These calculated values have been blurred a little, so none is exact

Compound & Symmetry & System & Method & Remark & Result \\
\hline
monoclinic HfO2 & - & Sc substituting for Hf paired with Sn at a Hf site & approximate HSE06 & the host may rearrange around Sc_Hf(+1) & fixed-charge binding energy for Sc_Hf(+1) + Sn_Hf(+1) → Sc_Hf–Sn_Hf(+2) -0.12 eV \\
SnO & P4/nmm & Mg(i) carrying total charge +2, tetragonal & approximate r2SCAN & r2SCAN's barrier changed by +0.50 eV from the smaller supercell to the larger, so it may not be converged in the cell's size & rate-limiting migration barrier (in all three dimensions) 1.08 eV \\
3C-SiC & F-43m & complex of B replacing a C atom and B substituting for Si & approximate HSE06 & - & binding energy (positive if they attract) (Fermi level at mid-gap) 0.62 eV \\
cubic CdTe & - & Ag on Cd's site next to As on Te's site & approximate HSE06 & - & charge-conserving binding energy for Ag_Cd(0) + As_Te(-1) → Ag_Cd–As_Te(-1) 0.6 eV \\
hexagonal La2O3 & - & Zn substituting La and migrating via a La vacancy in charge state -4 & approximate r2SCAN & The guest and the vacancy have formal charges of one sign, so they may repel, and be kept together only by the definition & activation energy for migration (within the (0 0 1) plane) 1.35 eV \\
β-Ga2O3 & - & O vacancy adjacent to an interstitial H atom & approximate HSE06 & the atom fills the vacancy; at or just beyond a band edge in HSE06 & +1/-1 level, VBM-referenced 4.65 eV \\
TiO2 & - & Cr atom at an interstitial site in charge state +3, rutile, unpaired electrons: 3 & approximate r2SCAN & By the program's test, r2SCAN's top is a crossing of two electronic states, and not a smooth saddle & rate-limiting migration barrier (along [0 0 1]) 1.9 eV \\
ZrSiO4 & I41/amd & V_O defect directly beside an extra H atom between lattice sites & approximate HSE06 & - & energy of the -2/-3 transition above the valence band top 6.12 eV \\
YOF & R-3m & Hf interstitial carrying total charge +2, rhombohedral, unpaired electrons: 2 & approximate r2SCAN & If the spin changes on the way, to 0 unpaired electrons, the barrier in r2SCAN could be as low as 3.91 eV & diffusion barrier (within the (0 0 1) plane) 4.17 eV \\
HfZrO4 & - & Br interstitial with charge -1, ordered ferroelectric & approximate r2SCAN & In r2SCAN a form with the displaced host atom further from the guest, or the host further rearranged, lies up to 0.6 eV below the lowest compact form & rate-limiting migration barrier (along [1 0 0]) 1.43 eV \\
α-GaN & - & first-neighbour pair formed by the O_N substitutional defect and O occupying one N site & approximate HSE06 & - & binding energy evaluated at the conduction band's bottom 0.06 eV \\
α-Al2O3 & - & complex of substitutional C on the Al sublattice and a Cl atom occupying an O site & approximate HSE06 & C_Al–Cl_O can rearrange into a lower defect & complex binding energy for total charge +1 1.67 eV \\